formula & space group & case & functional & remark & result \\
\hline
Re$_5$In$_6$Sc$_2$Ce$_2$Sb$_2$ & P4/mmm, #123 & - & ML-r²SCAN & - & predicted energy band gap 0.0 eV \\
CoSi deposited on AlGaN$_2$ (0001) & - & - & ML-r²SCAN & - & interface energy E$_{int}$ 2.0 J m⁻² \\
Fm-3m Li3Sb(100) on P63/mmc MoTe2(0001) & - & - & ML-r2SCAN+rVV10 with HSE06 band edges & - & valence band offset ΔE$_v$ (positive if lower in MoTe$_2$) 1.2 eV \\
CuZn (110)/M′-fergusonite-structured YTaO$_4$ ($\bar{1}$11) interface & - & - & ML-r2SCAN+rVV10 with HSE06 band edges & - & barrier height Φ$_{Bn}$ 1.7 eV \\
La2NI2 & R-3m & - & ML-vdW-DF3-opt2 & - & ΔH$_f$ -1.5 eV atom⁻¹ \\
SnSc$_8$Te$_3$ & Pm, #6 & - & ML-r²SCAN & - & ΔH$_f$ -0.8 eV atom⁻¹ \\
CdP$_2$ & P4$_3$2$_1$2, #96 & Si dopant on a P site (SiP) & an ML model of the study of a defect (r2SCAN, against HSE06's band edges) & further charges may be stable & defect formation energy at mid-gap under the most favorable growth conditions 1.2 eV \\
Y2Te3 & Fddd & - & ML-r2SCAN and r2SCAN+rVV10 & - & static k value 16 \\
Ba3Ti2O7 & Cm & O migration by the vacancy mechanism, charge: -2, path: the easiest & ML-r2SCAN on a learned potential's paths & - & migration energy barrier 0.6 eV \\
crystalline Tc3HfC4 on amorphous ZrO2 with 7 O/nm² between them & - & - & ML-r²SCAN & a learned potential made the glass; this method failed a lab check & EWF 4.2 eV \\
LiSN & Pnma, #62 & (100) surface & ML-r²SCAN & - & γ$_{surf}$ 0.2 J m⁻² \\
B5CN4 & C2/m & (010) surface & an ML model of the study of adsorption in HSE06 (starting from r2SCAN's structures) & - & SH adsorption energy (HSE06) -1.3 eV \\